Approximate values from a learned model (not first-principles results).

[ML-r²SCAN+rVV10 with HSE06 band edges] AuZn(110)/AlGaAs₂(112) [zincblende (110)] interface (remark: this method failed a lab check): Schottky barrier Φ_n = 0.97 eV
[ML-r²SCAN+rVV10 with HSE06 band edges] V₂C(110)/CuRhO₂(10-11) interface (remark: this method failed a lab check): Schottky barrier Φ_n = 1.06 eV
[ML-r²SCAN+rVV10 with HSE06 band edges] NiSb₂(110)/Sr₃BiN(110) interface (remark: this method failed a lab check): Schottky barrier Φ_n = 0.73 eV
[ML-r²SCAN+rVV10 with HSE06 band edges] HfN(100)/Sr₄P₂O(001) interface, coincidence cell 2 (remark: this method failed a lab check): Schottky barrier Φ_n = -0.11 eV
[ML-r²SCAN+rVV10 with HSE06 band edges] Cmce CoGe2(201) on R-3c LaAlO3(0001), fit 2 (remark: this method failed a lab check): Schottky barrier Φ_n = 1.34 eV
[ML-r²SCAN+rVV10 with HSE06 band edges] PrMg₂(111)/BaCu₂Se₂(101) interface, coincidence cell 2 (remark: this method failed a lab check; 4f levels left out): Schottky barrier Φ_n = 0.48 eV
[ML-r²SCAN+rVV10 with HSE06 band edges] P6/mmm ScB2(10-11) on P-3m1 La2O2Se(0001) (remark: this method failed a lab check): Schottky barrier Φ_n = 0.77 eV
[ML-r²SCAN+rVV10 with HSE06 band edges] Ru(10-11)/CdSnAs₂(110) interface (remark: this method failed a lab check): Schottky barrier Φ_n = -0.48 eV
[ML-r²SCAN+rVV10 with HSE06 band edges] YAg(100)/AlSb(110) interface (remark: this method failed a lab check): Schottky barrier Φ_n = 0.84 eV
[ML-r²SCAN+rVV10 with HSE06 band edges] I4/mmm WSi2(101) on R-3m KYS2(0001) (remark: this method failed a lab check): Schottky barrier Φ_n = 3.04 eV
[ML-r²SCAN+rVV10 with HSE06 band edges] V(100)/Mg₄Ta₂O₉(0001) interface (remark: this method failed a lab check): Schottky barrier Φ_n = 0.93 eV
[ML-r²SCAN+rVV10 with HSE06 band edges] TaRu(101)/BaSrTi₂O₆(100) [perovskite (110)] interface (remark: this method failed a lab check): Schottky barrier Φ_n = 0.07 eV
[ML-r²SCAN+rVV10 with HSE06 band edges] Co₂FeGa(100)/MgSb₂O₆(100) interface (remark: this method failed a lab check): Schottky barrier Φ_n = -0.01 eV
[ML-r²SCAN+rVV10 with HSE06 band edges] Ti₂O(01-11)/Y₂SiO₅(20-1) interface (remark: this method failed a lab check): Schottky barrier Φ_n = 1.58 eV
[ML-r²SCAN+rVV10 with HSE06 band edges] Al(100)/SnO₂(110) interface (remark: this method failed a lab check): Schottky barrier Φ_n = -0.46 eV
[ML-r²SCAN+rVV10 with HSE06 band edges] PtSn(10-11)/hexagonal BN(0001) interface, coincidence cell 2 (remark: this method failed a lab check): Schottky barrier Φ_n = 2.84 eV
[ML-r²SCAN+rVV10 with HSE06 band edges] I4/mmm TiAl3(112) on Pnma SrCaGe(001) (remark: this method failed a lab check): Schottky barrier Φ_n = 0.51 eV
[ML-r²SCAN+rVV10 with HSE06 band edges] TiSi₂(010) (Fddd)/NiO(100) interface (remark: this method failed a lab check): Schottky barrier Φ_n = 2.29 eV
[ML-r²SCAN+rVV10 with HSE06 band edges] Ag(111)/AlAs(110) interface (remark: this method failed a lab check): Schottky barrier Φ_n = 0.95 eV
[ML-r²SCAN+rVV10 with HSE06 band edges] PtSe₂(0001)/B₆As(10-11) interface (remark: this method failed a lab check): Schottky barrier Φ_n = 1.34 eV
[ML-r²SCAN+rVV10 with HSE06 band edges] P63/mmc NbSe2(0001) on I-42d CaGeN2(100) (remark: this method failed a lab check): Schottky barrier Φ_n = 2.49 eV
[ML-r²SCAN+rVV10 with HSE06 band edges] Pm-3m ScPt(110) on Fm-3m Mg2Si(111) (remark: this method failed a lab check): Schottky barrier Φ_n = -0.02 eV
[ML-r²SCAN+rVV10 with HSE06 band edges] NdZn(111)/SiO₂(101) (I-42d) interface (remark: this method failed a lab check; 4f levels left out): Schottky barrier Φ_n = 2.24 eV
[ML-r²SCAN+rVV10 with HSE06 band edges] NiSi₂(111)/K₂Te(111) interface (remark: this method failed a lab check): Schottky barrier Φ_n = 1.34 eV
[ML-r²SCAN+rVV10 with HSE06 band edges] Fddd TiSi2(010) on Fm-3m SrCl2(111) (remark: this method failed a lab check): Schottky barrier Φ_n = 2.27 eV
[ML-r²SCAN+rVV10 with HSE06 band edges] PtSe₂(0001)/Ca₂SnO₄(101) interface (remark: this method failed a lab check): Schottky barrier Φ_n = 2.61 eV
[ML-r²SCAN+rVV10 with HSE06 band edges] TaAs₂(20-1)/cubic C(111) interface, coincidence cell 3 (remark: this method failed a lab check): Schottky barrier Φ_n = 4.10 eV
[ML-r²SCAN+rVV10 with HSE06 band edges] Bi(01-12)/SiC₂N₄(100) interface (remark: this method failed a lab check): Schottky barrier Φ_n = 3.37 eV
[ML-r²SCAN+rVV10 with HSE06 band edges] P63/mmc Cr2AlC(0001) on F-43m GaAs(110) (remark: this method failed a lab check): Schottky barrier Φ_n = 0.43 eV
[ML-r²SCAN+rVV10 with HSE06 band edges] Fd-3m LaPt2(111) on P-3m1 BaMg2P2(0001) (remark: this method failed a lab check): Schottky barrier Φ_n = 0.34 eV
[ML-r²SCAN+rVV10 with HSE06 band edges] WB(001)/InGaSb₂(100) [zincblende (110)] interface (remark: this method failed a lab check): Schottky barrier Φ_n = -0.25 eV
[ML-r²SCAN+rVV10 with HSE06 band edges] Ta₂Se₃(10-1)/SnO₂(110) interface, coincidence cell 2 (remark: this method failed a lab check): Schottky barrier Φ_n = -0.31 eV